Estimates, from a fitted model

ML-estimated Debye temperature Θ_D [K]
LaFeTeAs (P4/nmm) | 240
EuV2SbBi | 200
LaNi2P0.57Ge1.43 | 330
P0.92Hf0.08 | 360
Dy3CoSi2 (dysprosium cobalt silicide) | 300
Al2Fe | 600
SrSi2Sb2 | 260
Lu0.4Sc0.6MnSi (lutetium scandium manganese silicide) | 410
La3Ni2B2N2.32Sb0.58 | 290
Ni0.85Ru0.15 | 440
Ba0.1K0.9SbMn3 | 240
RbMnTe0.5S1.5 | 190
Nd2Zn5Al | 300
TeSi4 | 320
V2Ge0.52P0.48C | 620
Ni0.58Pt0.42Te2 (nickel platinum telluride) | 210